Machine-learning estimates, not calculations

I-4 Cu2ZnSnSe4(001) on I-42m Cu2ZnGeSe4(001) by ML-estimated r²SCAN+rVV10 => work of separation 0.98 J/m²
Al(001) on top of tungsten carbide-structured TaN(10−10) by ML-estimated r²SCAN+rVV10 (remark: this method has passed no lab check, and failed one on pairs that react) => work of separation 2 J/m²
Al5C3N(0001) covered by NbB(010) by ML-estimated r²SCAN+rVV10 (remark: this method failed a lab check: work of separation) => work of separation 2.27 J/m²
Zr(0001) on top of Mg-terminated MgB2(0001) by ML-estimated r²SCAN+rVV10 (remark: this method has passed no lab check, and failed one on pairs that react) => work of separation 2.61 J/m²
LaGa2(10-11) covered by Cu(110) by ML-estimated r²SCAN+rVV10 => work of separation 2.39 J/m²
monoclinic HfO2(11-1) covered by VB2(10-12) by ML-estimated r²SCAN+rVV10 (remark: this method failed a lab check: work of separation) => work of separation 1.87 J/m²
I4/m Zr5Te4(110) on C2/m NbSb2(10-1) by ML-estimated r²SCAN+rVV10 => work of separation 0.94 J/m²
B13C2(0001) covered by Ti3Al(0001) by ML-estimated r²SCAN+rVV10 => work of separation 5.24 J/m²
hexagonal CdSe(0001)B covered by TiGe2(001) by ML-estimated r²SCAN+rVV10 (remark: this method failed a lab check: work of separation) => work of separation 0.92 J/m²
SiO2(100) [P41212] covered by Pd(100) by ML-estimated r²SCAN+rVV10 (remark: this method failed a lab check: work of separation) => work of separation 2.09 J/m²
Ag2BaS2(0001) covered by Bi(01-12) by ML-estimated r²SCAN+rVV10 (remark: this method failed a lab check: work of separation) => work of separation 0.61 J/m²
MgCu2(111) covered by Sb(0001) by ML-estimated r²SCAN+rVV10 => work of separation 1.32 J/m²
Ir(111) covered by NdTe(100) by ML-estimated r²SCAN+rVV10 => work of separation 2.73 J/m²
NaI(110) covered by LiGa(100) by ML-estimated r²SCAN+rVV10 (remark: this method failed a lab check: work of separation) => work of separation 0.37 J/m²
HgPo(110) covered by Tm(10-11) by ML-estimated r²SCAN+rVV10 => work of separation 2.79 J/m²
Fm-3m Cu(111) on Pnma GeSe(100) by ML-estimated r²SCAN+rVV10 (remark: this method failed a lab check: work of separation) => work of separation 1.31 J/m²
V(110) on top of MoSi2(001) by ML-estimated r²SCAN+rVV10 (remark: this method has passed no lab check, and failed one on pairs that react) => work of separation 4.83 J/m²
SrTe(100) covered by K2S3(010) by ML-estimated r²SCAN+rVV10 => work of separation 0.38 J/m²
WB2(0001) covered by CoPt(100) by ML-estimated r²SCAN+rVV10 => work of separation 5.68 J/m²
I-42m Cu2ZnSiTe4(110) on P-4m2 AlInAs2(100) [zincblende (110)] by ML-estimated r²SCAN+rVV10 => work of separation 0.82 J/m²
TaNi2(001) covered by Tm(0001) by ML-estimated r²SCAN+rVV10 => work of separation 4.1 J/m²
Th(100) covered by Ti5Al2C3(0001) by ML-estimated r²SCAN+rVV10 => work of separation 2.66 J/m²
Ni(111) on top of MoB(110) by ML-estimated r²SCAN+rVV10 (remark: this method has passed no lab check, and failed one on pairs that react) => work of separation 4.25 J/m²
c-BN(100) covered by LiTl(100) by ML-estimated r²SCAN+rVV10 (remark: this method failed a lab check: work of separation) => work of separation 2.15 J/m²